Estimates, from a fitted model

# ML-estimated band gap [eV]
Na2Hg3Ge2O8: 2.95
NaO6TaW: 3.62
CsLa2Ag3O5: 3.07
LiSb2.7As0.3ZnSe6: 1.23
SnB2I0.12O2.88F2: 4.79
ScPS4 [I41/acd]: 2.54
CaMg1.4Zn0.6As2: 1.57
CGa4N5: 3.68
Eu1.5Be0.5MnGe2S6O: 2.48
Li2WS4: 2.57
BiEuO3: 2.55
Cu5As2O10: 2.63
K0.3Li0.7YO2: 6.19
Tm2CrN3: 0.95
Co2S3: 0.52
Gd2Os2O7: 0.54
La0.04Pr1.96Ru2O7 [Fd-3m]: 0.25
Zn0.05Ba1.674H2.447Cl: 3.27
MgAs2Ru2S4: 1.37
Sb4Se5Cl2: 1.53
AgSnRhS4: 1.14
CaMg2N1.7O0.3: 3.39
KAg3S2: 1.29
Tm2Hf2O7: 5.01